Estimates for ideal, clean interfaces

We ran ML-predicted r2SCAN+rVV10 on P-3m1 Co2AlSi2(01-11) grown on R-3m CdCl2(0001) (remark: this method failed a lab check: work of separation) and found that its ideal work of separation (W_sep) is 0.26 J/m2. When P6/mmm NbAu2(11-20) grown on I41/amd Sn(110) is calculated with ML-predicted r2SCAN+rVV10, the ideal work of separation (W_sep) is 2.26 J/m2. When P6/mmm VB2(10-12) grown on P63/mmc Hf(10-11) is calculated with ML-predicted r2SCAN+rVV10, the ideal work of separation (W_sep) is 5.46 J/m2. We ran ML-predicted r2SCAN+rVV10 on La(001) on V-ended V3Si(111) (A15 structure) (remark: this method has passed no lab check, and failed one on pairs that react) and found that its separation work is 2.75 J/m2. We ran ML-predicted r2SCAN+rVV10 on Pm-3m ZrRh3(111) grown on Pm-3m ScPt(111) and found that its ideal work of separation (W_sep) is 3.5 J/m2. When P63/mmc V2AlC(0001) grown on Aea2 Si2CN4(100) is calculated with ML-predicted r2SCAN+rVV10 (remark: this method failed a lab check: work of separation), the ideal work of separation (W_sep) is 2.97 J/m2. When Fd-3m HfW2(110) on Im-3 CoSb3(110) is calculated with ML-predicted r2SCAN+rVV10 (remark: this method failed a lab check: work of separation), the ideal work of separation (W_sep) is 3.59 J/m2. When Cmcm TiSi2(010) grown on I4/mmm Ca4P2O(001) is calculated with ML-predicted r2SCAN+rVV10 (remark: this method failed a lab check: work of separation), the ideal work of separation (W_sep) is 1.17 J/m2. When a film of Ag(111) on Ti-ended Ti3AlC2(0001) is calculated with ML-predicted r2SCAN+rVV10 (remark: this method has passed no lab check, and failed one on pairs that react), the separation work is 3.29 J/m2. We ran ML-predicted r2SCAN+rVV10 on Fd-3m LaNi2(100) grown on P63mc ZnO(10-10) (remark: this method failed a lab check: work of separation) and found that its ideal work of separation (W_sep) is 2.23 J/m2. When F-43m AlAs(110) grown on P-3m1 SnSe2(0001) is calculated with ML-predicted r2SCAN+rVV10, the ideal work of separation (W_sep) is 0.18 J/m2. When Pm-3m CoGa(110) grown on P6/mmm LaCu2(10-11) is calculated with ML-predicted r2SCAN+rVV10, the ideal work of separation (W_sep) is 2.64 J/m2. When F-43m GaAs(111)B on Pnnm OsP2(010) is calculated with ML-predicted r2SCAN+rVV10, the ideal work of separation (W_sep) is 1.52 J/m2. When Fd-3m ScNi2(111) grown on Fm-3m LaSe(100) is calculated with ML-predicted r2SCAN+rVV10, the ideal work of separation (W_sep) is 2.18 J/m2. When Im-3m W(111) grown on Fd-3m ZrW2(100) is calculated with ML-predicted r2SCAN+rVV10, the ideal work of separation (W_sep) is 5.97 J/m2. When Pnma NiSi(001) grown on P4/nmm BaHBr(001) is calculated with ML-predicted r2SCAN+rVV10 (remark: this method failed a lab check: work of separation), the ideal work of separation (W_sep) is 0.38 J/m2. When I4/mcm Mo5Ge3(100) grown on Cmcm FeAl6(111) is calculated with ML-predicted r2SCAN+rVV10, the ideal work of separation (W_sep) is 2.45 J/m2. We ran ML-predicted r2SCAN+rVV10 on Pm-3m Cu3Au(111) grown on P63mc BeO(10-10) (remark: this method failed a lab check: work of separation) and found that its ideal work of separation (W_sep) is 1.12 J/m2. When Pm-3m Ba3SnO(111) grown on P-3m1 PtSe2(0001) is calculated with ML-predicted r2SCAN+rVV10, the ideal work of separation (W_sep) is 1.43 J/m2. When I4/mmm TaNi2(110) grown on Pm-3m MgAu(111) is calculated with ML-predicted r2SCAN+rVV10, the ideal work of separation (W_sep) is 2.94 J/m2. We ran ML-predicted r2SCAN+rVV10 on C2/m CuAl(11-2) grown on I4/mmm WSi2(101) and found that its ideal work of separation (W_sep) is 2.9 J/m2. When Pm-3m MgAg(111) grown on P-3m1 CaZn2P2(10-11) is calculated with ML-predicted r2SCAN+rVV10 (remark: this method failed a lab check: work of separation), the ideal work of separation (W_sep) is 1.18 J/m2. When I4/mmm In(101) on I4/mcm Ni2B(101) is calculated with ML-predicted r2SCAN+rVV10, the ideal work of separation (W_sep) is 2.67 J/m2. When a film of Ir(111) on NiGe(111) is calculated with ML-predicted r2SCAN+rVV10 (remark: this method has passed no lab check, and failed one on pairs that react), the separation work is 3.72 J/m2. We ran ML-predicted r2SCAN+rVV10 on Pm-3m LuPd(110) grown on Fd-3m Lu2Ti2O7(110) (remark: this method failed a lab check: work of separation) and found that its ideal work of separation (W_sep) is 1.93 J/m2. When F-43m NiMnSb(110) on F-43m TiPtGe(110) is calculated with ML-predicted r2SCAN+rVV10 (remark: this method failed a lab check: work of separation), the ideal work of separation (W_sep) is 3.54 J/m2. We ran ML-predicted r2SCAN+rVV10 on Im-3m Mo(100) grown on I-43m Ca4Al6O13(100) (remark: this method failed a lab check: work of separation) and found that its ideal work of separation (W_sep) is 1.99 J/m2. We ran ML-predicted r2SCAN+rVV10 on a film of Ga(010) on BaO(110) (remark: this method failed a lab check: a work of adhesion's change between two substrates) and found that its separation work is 1.29 J/m2. We ran ML-predicted r2SCAN+rVV10 on R-3c LaCuO3(01-12) grown on Fd-3m HfW2(100) and found that its ideal work of separation (W_sep) is 8.14 J/m2. When P63/mmc Ru(10-10) grown on Cmcm CaTi2O4(010) is calculated with ML-predicted r2SCAN+rVV10, the ideal work of separation (W_sep) is 2.96 J/m2. We ran ML-predicted r2SCAN+rVV10 on R-3m Ba3P2O8(0001) grown on R-3 CaSnO3(0001) and found that its ideal work of separation (W_sep) is 1.58 J/m2. We ran ML-predicted r2SCAN+rVV10 on Fm-3m LaMg3(110) grown on I41md NbAs(103) and found that its ideal work of separation (W_sep) is 2.26 J/m2.